# Properties predicted by machine learning for known or invented materials (not calculations)

We ran ML-r2SCAN meta-GGA on Pu2O2CN2 (P-1) and found that its hole mass is 20.6 m_e.
We ran ML-r2SCAN meta-GGA on AlZn6Mg5 (P-3m1) and found that its bulk modulus is 61 GPa.
We ran ML-r2SCAN meta-GGA on BaFr2ZrCl8 (I-4) and found that its electronic permittivity is 2.90.
We ran ML-HSE06 + SOC on the junction between InAs and Al0.3125In0.6875P, pseudomorphic on InAs(110) (remark: this method failed a lab check) and found that its hole barrier from the first layer into the second is 0.30 eV.
We ran ML-r2SCAN+rVV10 on Ag (111) in contact with Cu2O (111) (remark: this method failed a lab check) and found that its work of separation is 1.59 J/m².
When Co3Fe7 (Cmmm) is calculated with ML-r2SCAN meta-GGA, the plasma frequency is 6.04 eV.
We ran ML-r2SCAN with hybrid band edges on amorphous LaLuO3 on GaN (remark: a learned potential made the glass; this method failed a lab check) and found that its electron barrier is 1.59 eV.
We ran ML-r2SCAN+rVV10 on 37.9Y₂O₃·62.1WO₃ glass (remark: a learned potential made the glass) and found that its Young's modulus is 70 GPa.
When CaGe in contact with ZnO (000-1) is calculated with ML-r2SCAN with HSE06 band edges (remark: this method failed a lab check), the electron barrier is -0.02 eV.
When GeS monolayer/PtTe2 is calculated with ML-r2SCAN+rVV10, the unrelaxed work of separation is 0.33 J/m².
We ran ML-r2SCAN+rVV10 on the (21-34) surface of TmMg6Ga2 (R-3m) and found that its surface energy is 0.96 J/m2.
When Ba6Ag2P (P21/c) is calculated with ML-r2SCAN meta-GGA, the formation energy is -0.42 eV/atom.
When V_O (q = 0) in UZnRa2O6 (Fm-3m) (O-rich) is calculated with ML-r2SCAN meta-GGA, the formation energy is 4.37 eV.
We ran ML-r2SCAN+rVV10 on Sn2Ta3GeSe2S4 (P-6m2) and found that its plasma frequency is 3.30 eV.
We ran ML-r2SCAN meta-GGA on Ba2SnTe3F2 (Pnma) and found that its bulk modulus is 31.9 GPa.
We ran ML-r2SCAN meta-GGA on a (010)-oriented Zr3Y10P12N2 surface (Pc) and found that its work function is 3.88 eV.
When VB2 in contact with Si (111), with interfacial Au is calculated with ML-r2SCAN meta-GGA, the interface energy is 1.46 J/m².
We ran ML-r2SCAN with HSE06 band edges on IrO2 in contact with CdS (0001) (remark: this method failed a lab check) and found that its electron barrier is 0.62 eV.
We ran ML-HSE06 hybrid DFT on a (10-11)-oriented GaCaLiAsS surface (R-3m) (from the bulk band edges) and found that its ionization energy is 3.41 eV.
When a (001)-oriented TiMgN2 surface (P4/nmm) is calculated with ML-r2SCAN meta-GGA, the ionization energy is 4.16 eV.
We ran ML-r2SCAN meta-GGA on Cs28SrYMgRh (P4/mmm) and found that its formation energy is -0.01 eV/atom.
When a (010)-oriented GaCu3S4 surface (Pmn21) is calculated with an ML model of the study of adsorption in HSE06+D4 (starting from r2SCAN+rVV10's structures), the adsorption energy of S by HSE06+D4 is 0.40 eV.
When a (201)-oriented Sc8C3P2 surface (C2/m) is calculated with ML-r2SCAN meta-GGA, the surface energy is 1.34 J/m2.
We ran ML-r2SCAN meta-GGA on a (01-12)-oriented Sc2LiO2N surface (P-3m1) and found that its ionization energy is 4.16 eV.